These calculated values have been blurred a little, so none is exact

| formula | system | method | E(+/2+) - E_VBM [eV] |
|---|---|---|---|
| alpha-Ge | sulfur–tin defect pair (S(Ge)–Sn(Ge)) | approximate hybrid DFT (HSE06) | 0.6 |